Values estimated by a neural network for real and hypothetical materials.

Within ML-r2SCAN+U, Sr2Fe2Hf4O13 [C2/m] (at 300 K) is found to have a heat-capacity-weighted relative anharmonic linewidth (% of phonon frequency) of 2.53. Within ML-r2SCAN+U, Ir2NiSr7O12 [R32] (T = 300 K) is found to have a heat-capacity-weighted relative anharmonic linewidth (% of phonon frequency) of 3.83. Within ML-r2SCAN+rVV10, Sr4As2Te [Fd-3m] (T = 300 K) is found to have a heat-capacity-weighted relative anharmonic linewidth (% of phonon frequency) of 1.64. Within ML-r2SCAN, Al4GeO8 [C2/m] (T = 300 K) is found to have a heat-capacity-weighted relative anharmonic linewidth (% of phonon frequency) of 0.79.